Task: estimate the ML-r2SCAN+rVV10 with HSE06 band edges result for CaS(100) on a ZnO(11-20) substrate.
Answer: Ev(CaS) - Ev(ZnO) 0.81 eV

Q: What does ML-r2SCAN+rVV10 with HSE06 band edges give for Th3Sb4(110) on a MgO(100) substrate?
A: The Ev(Th3Sb4) - Ev(MgO) is 3.11 eV.

Q: What does ML-r2SCAN+rVV10 with HSE06 band edges give for Si2N2O(010) on a Fe2O3(01-12) substrate?
A: The Ev(Si2N2O) - Ev(Fe2O3) is 0.17 eV.

Q: What does ML-r2SCAN+rVV10 with HSE06 band edges give for CdO(100) on a HgCdTe2(001) [zincblende (100)] substrate?
A: The Ev(CdO) - Ev(HgCdTe2) is -0.96 eV.

Task: estimate the ML-r2SCAN+rVV10 with HSE06 band edges result for ZnCl2(010) on an AlAs(111)A substrate.
Answer: Ev(ZnCl2) - Ev(AlAs) -2.82 eV

Q: What does ML-r2SCAN+rVV10 with HSE06 band edges give for SrO(100) on a rhombohedral Ga2O3(10-11) substrate, coincidence cell 3?
A: The Ev(SrO) - Ev(Ga2O3) is 1.94 eV.

Q: What does ML-r2SCAN+rVV10 with HSE06 band edges give for InN(10-10) on a Ba2ZrS4(001) substrate?
A: The Ev(InN) - Ev(Ba2ZrS4) is 0.36 eV.

Task: estimate the ML-r2SCAN+rVV10 with HSE06 band edges result for Cmc21 Cs2Se3(010) on P3121 BaZnO2(01-12).
Answer: Ev(Cs2Se3) - Ev(BaZnO2) 0.90 eV